Learned estimates of DFT results for materials that may not exist.

[ML-evGW0] Sr2SiO4 (space group P3, no. 143): estimated band gap = 7.3 eV
[ML-r2SCAN+rVV10] Y2Sn6S9 (space group Cmcm, no. 63): mean electron mass = 0.4 m_e
[ML-r2SCAN+D4] SrMg2I6 (11-21) (space group P-31m, no. 162): ionization energy = 6.5 eV
[ML-r2SCAN with HSE06 band edges] Ge(001)–PtSn interface (remark: this method failed a lab check): electron barrier = 0.7 eV
[ML-r2SCAN+rVV10] In(001)/1L-PbI2 contact: unrelaxed work of separation = 0.2 J/m²
[ML-r2SCAN+rVV10 with HSE06 band edges] TiSe2/1L-MoSSe (Se side down) contact (remark: this method failed a lab check): electron barrier = 1.7 eV
[ML-r2SCAN+rVV10] Cu4Al7TiS16 (space group R-3m, no. 166): energy of formation = -1.0 eV/atom
[ML-r2SCAN] largely disordered RuZr on amorphous HfSiO4 with 7 O/nm² between them (remark: a learned potential made the glass): unrelaxed work of separation = 2.5 J/m²
[ML-r2SCAN] AgPdPS2 (space group P21/c): mean electron mass = 0.7 m_e
[ML-r2SCAN+rVV10 with HSE06 band edges] Ta(111)/1L-SnO contact (remark: this method failed a lab check): electron barrier = 1.8 eV
[ML-r2SCAN] Nb2O2(Se2O5)(SeO3)2 (space group Pc, no. 7): electronic permittivity = 4.2
[ML-r2SCAN+rVV10] P63/mmc MoS2(0001) on Fm-3m SrO(100) (remark: this method failed a lab check): work of separation = 0.4 J/m²
[ML-r2SCAN] Tl impurity in W at T = 600 K: free energy of segregation to grain boundaries = -1.9 eV
[an ML model of the study of a defect (r2SCAN, against HSE06's band edges)] CaMgB12 (space group P4/mmm, no. 123), Pm_Ca defect (remark: further charges may be stable): defect's formation energy in mid-gap, under the growth that favours it = 0.0 eV
[ML-r2SCAN] Ba4SrAl2Si3O14 (space group P1, no. 1): static permittivity = 10
[ML-r2SCAN] YScCo2Al (space group Imm2, no. 44): plasma frequency = 2.8 eV